Output of a DFT surrogate for materials that may not exist (not calculations)

HfK2I2Br4 in I4/mmm | ML-r2SCAN+rVV10 | ΔH_f -1.65 eV atom⁻¹
TbBa2SbO6 in Fm-3m | ML-r²SCAN | ΔH_f -2.95 eV atom⁻¹